Properties predicted by machine learning for possibly hypothetical materials (not first-principles results):

According to ML-r2SCAN+rVV10 with HSE06 band edges, P4/mmm MnPt(110) on I41/a BaWO4(001) (remark: this method failed a lab check) has a Schottky barrier height for electrons of 1.7 eV.
According to ML-r2SCAN+rVV10 with HSE06 band edges, the tetragonal MoSi2(001)/TiO2(100) (P42/mnm) interface (remark: this method failed a lab check) has a Schottky barrier height for electrons of 0.5 eV.
At the ML-r2SCAN+rVV10 with HSE06 band edges level, the tetragonal TiAl(110)/tetragonal ThOS(001) interface (remark: this method failed a lab check) shows a Schottky barrier height for electrons of -0.3 eV.
According to ML-r2SCAN+rVV10 with HSE06 band edges, the hexagonal Hf(10-11)/cubic CsPbBr3(110) interface, coincidence cell 3 (remark: this method failed a lab check) has a Schottky barrier height for electrons of 0.5 eV.
At the ML-r2SCAN+rVV10 with HSE06 band edges level, the hexagonal Cd(0001)/trigonal SrMg2N2(0001) interface (remark: this method failed a lab check) shows a Schottky barrier height for electrons of 1.7 eV.
At the ML-r2SCAN+rVV10 with HSE06 band edges level, Pm-3m ErMg(110) on P63/mmc BN(0001) (remark: this method failed a lab check; 4f levels left out) shows a Schottky barrier height for electrons of 1.6 eV.
At the ML-r2SCAN+rVV10 with HSE06 band edges level, the monoclinic CuAl(001)/tetragonal Cu2ZnSnSe4(100) interface (remark: this method failed a lab check) shows a Schottky barrier height for electrons of 0.2 eV.
According to ML-r2SCAN+rVV10 with HSE06 band edges, the orthorhombic MoP2(021)/rhombohedral Bi2Te3(0001) interface (remark: this method failed a lab check) has a Schottky barrier height for electrons of -0.6 eV.
According to ML-r2SCAN+rVV10 with HSE06 band edges, the orthorhombic Nb3B4(001)/tetragonal KAlF4(001) interface (remark: this method failed a lab check) has a Schottky barrier height for electrons of 3.9 eV.
According to ML-r2SCAN+rVV10 with HSE06 band edges, the tetragonal W5Si3(110)/cubic Si(111) interface (remark: this method failed a lab check) has a Schottky barrier height for electrons of 0.5 eV.
According to ML-r2SCAN+rVV10 with HSE06 band edges, the tetragonal CuMnAs(001)/cubic Tl2PtCl6(100) interface, coincidence cell 3 (remark: this method failed a lab check) has a Schottky barrier height for electrons of 0.5 eV.
According to ML-r2SCAN+rVV10 with HSE06 band edges, Cmcm Nb2B3(010) on P42/nmc HfO2(100), fit 3 (remark: this method failed a lab check) has a Schottky barrier height for electrons of 2.0 eV.
According to ML-r2SCAN+rVV10 with HSE06 band edges, the orthorhombic HfSi2(010)/trigonal GaPO4(10-10) interface (remark: this method failed a lab check) has a Schottky barrier height for electrons of 0.8 eV.
According to ML-r2SCAN+rVV10 with HSE06 band edges, the cubic FeRh(100)/trigonal BaSb2O6(11-20) interface, coincidence cell 3 (remark: this method failed a lab check) has a Schottky barrier height for electrons of 1.0 eV.
At the ML-r2SCAN+rVV10 with HSE06 band edges level, the cubic Ir(100)/orthorhombic Cs2S3(110) interface (remark: this method failed a lab check) shows a Schottky barrier height for electrons of 2.0 eV.
According to ML-r2SCAN+rVV10 with HSE06 band edges, the 1T'-MoTe2(001)/tetragonal Sr3Ti2O7(001) interface (remark: this method failed a lab check) has a Schottky barrier height for electrons of 2.7 eV.
According to ML-r2SCAN+rVV10 with HSE06 band edges, the tetragonal CuAl2(110)/hexagonal MoS2(0001) interface (remark: this method failed a lab check) has a Schottky barrier height for electrons of 0.5 eV.
According to ML-r2SCAN+rVV10 with HSE06 band edges, Pbcn W2C(101) on P4/nmm LaCuOS(102) (remark: this method failed a lab check) has a Schottky barrier height for electrons of 1.4 eV.
At the ML-r2SCAN+rVV10 with HSE06 band edges level, the trigonal Sc2C(0001)/orthorhombic SiS2(110) interface (remark: this method failed a lab check) shows a Schottky barrier height for electrons of 1.3 eV.
According to ML-r2SCAN+rVV10 with HSE06 band edges, Fm-3m Fe3Al(110) on Fm-3m CdF2(110) (remark: this method failed a lab check) has a Schottky barrier height for electrons of 0.2 eV.
At the ML-r2SCAN+rVV10 with HSE06 band edges level, Fm-3m TaN(100) on Fm-3m AgBr(100) (remark: this method failed a lab check) shows a Schottky barrier height for electrons of 0.1 eV.
At the ML-r2SCAN+rVV10 with HSE06 band edges level, the cubic LuPd(100)/pyrite-type PtAs2(100) interface (remark: this method failed a lab check) shows a Schottky barrier height for electrons of 0.3 eV.
According to ML-r2SCAN+rVV10 with HSE06 band edges, I4/mcm Mo5Si3(100) on I-42d AgGaTe2(110) (remark: this method failed a lab check) has a Schottky barrier height for electrons of 0.5 eV.
According to ML-r2SCAN+rVV10 with HSE06 band edges, the cubic NiAl(110)/AuAlO3(001) (Pnma) interface (remark: this method failed a lab check) has a Schottky barrier height for electrons of 0.8 eV.